Estimates from a network trained on simulations for materials that may not exist (not calculations)

ML-r2SCAN+rVV10 with HSE06 band edges gives the R-3m Bi3Se4(0001)/Fm-3m BaF2(111) interface, coincidence cell 2 (remark: this method failed a lab check) a φBn of 4.44 eV. ML-r2SCAN+rVV10 with HSE06 band edges gives the I4/mcm Mo2B(101)/Ia-3 Lu2O3(110) interface (remark: this method failed a lab check) a φBn of 1.72 eV.